Properties predicted by machine learning.

ML-r²SCAN predicts that Pt9Ga3B4 (P-62c) has a bulk resistivity at room temperature of 54 uOhm cm.